Machine-learning estimates, not calculations

tantalum(110)–Ca-ended calcium stannate (010) interface; surrogate r2SCAN+rVV10 (remark: this method failed a lab check: a work of adhesion's change between two substrates); W_sep: 1.9 J/m2
SrHg(100) covered by ScPt(111); surrogate r2SCAN+rVV10; W_sep: 2.2 J/m2
lithium antimonide (110) covered by nickel carbide (011̄2); surrogate r2SCAN+rVV10 (remark: this method failed a lab check: work of separation); W_sep: 2.3 J/m2
rhodium(100) covered by IrGe₄(0001); surrogate r2SCAN+rVV10; W_sep: 4.2 J/m2
calcium hydride iodide (001) covered by iridium(110); surrogate r2SCAN+rVV10 (remark: this method failed a lab check: work of separation); W_sep: 0.7 J/m2
Ge₂ON₂(100) covered by gold(111); surrogate r2SCAN+rVV10 (remark: this method failed a lab check: work of separation); W_sep: 1.8 J/m2
bcc tungsten(110) covered by ScPt₃(110); surrogate r2SCAN+rVV10; W_sep: 5.2 J/m2
nickel carbide (112̄3) covered by dinickel silicide (100); surrogate r2SCAN+rVV10; W_sep: 3.9 J/m2